Surrogate-model predictions

rhombohedral LaAlO3 (R-3c), nearest-neighbour configuration of Zr occupying one Al site and Nb at a site normally held by Al by estimated HSE06 => binding energy for Nb_Al(0) + Zr_Al(+1) + e⁻ → Nb_Al–Zr_Al(0) 0.32 eV
α-Al2O3, Ca_Al-O_i pair by ML-estimated HSE06 => binding energy for Ca_Al(0) + O_i(+1) → Ca_Al–O_i(+1) 1.24 eV
crystalline InGaZnO4, with Ga and Zn ordered in rows, Sn on Zn's site next to a vacancy of O by ML-predicted HSE06 => binding energy of the +4 complex -1.74 eV
α-quartz SiO2, nearest-neighbour pair of the K_i defect and one Cr atom in an interstitial position by surrogate HSE06 => Fermi-level-dependent binding energy at the conduction band's bottom 0.53 eV
zinc-blende GaAs (F-43m), Zr on Ga's site next to interstitial Cu by ML-estimated HSE06 => binding energy (positive if they attract) (between neutral defects) 0.69 eV
Hf0.5Zr0.5O2 in hafnia's polar orthorhombic form, with Hf and Zr in alternate (001) planes, La on Zr's site next to Sc on Hf's site by surrogate HSE06 => binding energy (positive if they attract) (La_Zr(+1) + Sc_Hf(0) → La_Zr–Sc_Hf(+1)) 1.1 eV
monoclinic HfO2, Te substituting for O and Ti substituting for Hf on neighbouring sites by ML-HSE06 => binding energy of the pair in charge state -1 0.94 eV
wurtzite ZnO, nearest-neighbour pair of an extra Zn atom between lattice sites and a vacant O site by estimated HSE06 => E_B (neutral) 0.85 eV
2H-WS2 (P63/mmc), Y substituting for W adjacent to a single W vacancy by ML-estimated HSE06 => energy lowering upon pairing, Y_W(-2) + v_W(-1) → Y_W–v_W(-3) 0.8 eV
h-BN, Al on B's site next to S on N's site by ML-HSE06 => defect-pair binding energy for Al_B(-1) + S_N(0) → Al_B–S_N(-1) 2.72 eV
monoclinic ZrO2, nearest-neighbour pair of interstitial C and a single F interstitial by ML-predicted HSE06 => pair binding energy (C_i(+4) + F_i(-1) → C_i–F_i(+3)) 1.39 eV
C-type Sc2O3, P on O's site next to interstitial Fe by ML-predicted HSE06 => binding energy (positive if they attract) (P_O(-1) + Fe_i(+1) → P_O–Fe_i(0)) 0.94 eV
quartz-type GeO2, Mg occupying one Ge site and the S-on-O substitution on neighbouring sites by estimated HSE06 => binding energy with pair and constituents neutral 2.74 eV
wurtzite GaN (P63mc), interstitial H next to interstitial vanadium (V, which isn't a vacancy) by ML-DFT-HSE06 => binding energy of the complex (neutral pair from neutral constituents, positive if bound) 2.06 eV
cubic Y2O3 (Ia-3), Ca on the Y sublattice paired with the C_i defect at nearest-neighbour distance by estimated HSE06 => binding energy (positive if they attract) (Ca_Y(-1) + C_i(-2) → Ca_Y–C_i(-3)) -0.46 eV
anatase TiO2 (I41/amd), nearest-neighbor pair of a C_i interstitial and a vacancy on the Ti site by estimated HSE06 => pair binding energy at total charge 0 4 eV
β-Si3N4 (P63/m), Sr atom occupying a Si site paired with a Si interstitial by surrogate HSE06 => binding energy when E_F lies at mid-gap 3.64 eV
wurtzite AlN, 1NN complex of the Mo_Al substitutional defect with the P_Al substitutional defect by ML-HSE06 => fixed-charge binding energy (q = +2) 0.35 eV
bixbyite In2O3, F on O's site next to interstitial Cl by surrogate HSE06 => charge-neutral pair binding energy -0.25 eV
Si2N2O (Cmc21), K at an interstitial site and a single Ga atom replacing N side by side by estimated HSE06 => neutral-state association energy 3.39 eV
hafnon, HfSiO4, one Ta atom in place of a host Hf atom immediately neighbouring the As-on-Hf substitution by estimated HSE06 => binding energy of the pair in charge state -4 -0.1 eV
zinc-blende BAs, Na substituting for B with a single Mg atom replacing B as its nearest neighbour by ML-HSE06 => binding energy when E_F lies at the valence band's top 0.8 eV
tetragonal SrTiO3, Hf on Ti's site next to Sb on Ti's site by estimated HSE06 => binding energy (positive if they attract) (Fermi level at mid-gap) -0.14 eV
cubic GaP, N_P-F_i complex by ML-estimated HSE06 => binding energy, neutral complex from neutral partners 0.47 eV